Estimated by a model fitted to DFT

Formula & Method & Remark & Work of separation [J/m²] \\
\hline
Fm-3m Rh(110) on I-42d CdSnP2(110) & ML-estimated r²SCAN+rVV10 & this method failed a lab check: work of separation & 3.6 \\
rhombohedral MgAl$_2$Se$_4$(0001) with a tetragonal Co$_2$B(101) overlayer & ML-estimated r²SCAN+rVV10 & this method failed a lab check: work of separation & 0.6 \\
cubic MgSe(100) with a hexagonal CaP(10$\bar{1}$0) overlayer & ML-estimated r²SCAN+rVV10 & - & 1 \\
cubic Pd(110) with a cubic V$_3$Si(100) overlayer & ML-estimated r²SCAN+rVV10 & - & 4.9 \\
tetragonal Mo$_2$B(211) with a tetragonal ZrSiSe(001) overlayer & ML-estimated r²SCAN+rVV10 & - & 1.6 \\
cubic Rb$_2$O(111) with a rhombohedral NaBiO$_3$(0001) overlayer & ML-estimated r²SCAN+rVV10 & - & 0.8 \\
tetragonal Rb$_2$CaH$_4$(001) with a tetragonal IrO$_2$(110) overlayer & ML-estimated r²SCAN+rVV10 & this method failed a lab check: work of separation & 0.7 \\
W(110) on MoN(10−10) (δ-MoN structure) & ML-estimated r²SCAN+rVV10 & this method has passed no lab check, and failed one on pairs that react & 4.1 \\
cubic CsBr(110) with a cubic Nb(110) overlayer & ML-estimated r²SCAN+rVV10 & this method failed a lab check: work of separation & 0.5 \\
tetragonal BaO$_2$(001) with a tetragonal TiAl$_3$(001) overlayer & ML-estimated r²SCAN+rVV10 & this method failed a lab check: work of separation & 4.6 \\
P4/mmm CoPt(001) on P42/nmc HfO2(100) & ML-estimated r²SCAN+rVV10 & this method failed a lab check: work of separation & 1.8 \\
rhombohedral KTbS$_2$(0001) with a tetragonal AgYTe$_2$(101) overlayer & ML-estimated r²SCAN+rVV10 & - & 0.4 \\